compound; space group; functional; cell volume per atom [Å³ per atom]
HfMoO₃; Pnma; ML-hybrid DFT (HSE06); 11.5